Machine-learning estimates, not calculations

{"formula": "α-aluminum oxide", "sg": "R-3c", "case": "pair made of a Ta-on-Al substitution and a Ti-on-Al substitution", "xc": "estimated HSE06", "remark": "shallow levels aren't counted", "trap level Et − Ev (+1/0) [eV]": 5.41}